Machine-learning estimates, not calculations

compound & functional & remark & result \\
\hline
F-43m AlSb(110) with a Pm-3m Cu3Au(110) overlayer & estimated r²SCAN+rVV10 & this method failed a lab check: work of separation & interface separation energy 1.62 J/m2 \\
P21/c Ca3WO6(010) with a Cc Cu2SiSe3(010) overlayer & estimated r²SCAN+rVV10 & - & interface separation energy 1.46 J/m2 \\
Fm-3m Rh2P(111) on Pnma SrY2O4(001) & estimated r²SCAN+rVV10 & this method failed a lab check: work of separation & interface separation energy 1.16 J/m2 \\
P-6m2 InSe(0001) with a P-3m1 MgBe2N2(10-11) overlayer & estimated r²SCAN+rVV10 & - & interface separation energy 0.33 J/m2 \\
Fm-3m Cu(100) with a Pm-3m TbHg(110) overlayer & estimated r²SCAN+rVV10 & - & interface separation energy 2.67 J/m2 \\
P6/mmm ScB2(0001) on Pn-3m Cu2O(111) & estimated r²SCAN+rVV10 & this method failed a lab check: work of separation & interface separation energy 4.9 J/m2 \\
P63/mmc GaSe(0001) with a P-3m1 Sm2O2S(01-11) overlayer & estimated r²SCAN+rVV10 & - & interface separation energy 0.31 J/m2 \\
Pnma Cr3C2(001) on Pnma HfSi(110) & estimated r²SCAN+rVV10 & - & interface separation energy 3.58 J/m2 \\
P4/mmm BaNb4O6(001) on F-43m AlAs(100) & estimated r²SCAN+rVV10 & this method failed a lab check: work of separation & interface separation energy 1.64 J/m2 \\
Al3Sc(111) bonded to Re-terminated ReB2(0001) & estimated r²SCAN+rVV10 & this method has passed no lab check, and failed one on pairs that react & work of interfacial separation per unit area 4.24 J/m2 \\
P-3m1 PtSe2(0001) on R-3m RbLaO2(0001) & estimated r²SCAN+rVV10 & this method failed a lab check: work of separation & interface separation energy 0.37 J/m2 \\
Fd-3m PrMg2(100) on I41/amd YSi2(001) & estimated r²SCAN+rVV10 & - & interface separation energy 2.41 J/m2 \\